Surrogate-model predictions

P63/mmc Tc(0001) on Fm-3m Rh2P(111) | ML-r2SCAN+rVV10 | work per unit area to separate the interface into two free surfaces: 3.36 J m⁻²
hexagonal Mg(10-11)/cubic SrTiO₃(110) | ML-r2SCAN+rVV10 (remark: this method failed a lab check: work of separation) | work per unit area to separate the interface into two free surfaces: 1.18 J m⁻²
Mg(0001) on TiAl-terminated antiperovskite-type Ti₃AlN(111) | ML-r2SCAN+rVV10 (remark: this method has passed no lab check, and failed one on pairs that react) | reversible work per unit area to separate the interface into two free surfaces: 2.19 J m⁻²
cubic LaPd₃(110)/orthorhombic Cr₃C₂(001) | ML-r2SCAN+rVV10 | work per unit area to separate the interface into two free surfaces: 3.32 J m⁻²
I4/mmm NbPd3(101) on F-43m GaN(110) | ML-r2SCAN+rVV10 (remark: this method failed a lab check: work of separation) | work per unit area to separate the interface into two free surfaces: 4.09 J m⁻²
cubic LaMg(100)/hexagonal C(0001) | ML-r2SCAN+rVV10 | work per unit area to separate the interface into two free surfaces: 1.14 J m⁻²
orthorhombic BaPdS₂(110)/cubic SnTe(110) | ML-r2SCAN+rVV10 | work per unit area to separate the interface into two free surfaces: 0.54 J m⁻²
Ni(001) on ZrO₂(001) (tetragonal zirconia type) | ML-r2SCAN+rVV10 (remark: this method failed a lab check: a work of adhesion's change between two substrates) | reversible work per unit area to separate the interface into two free surfaces: 1.71 J m⁻²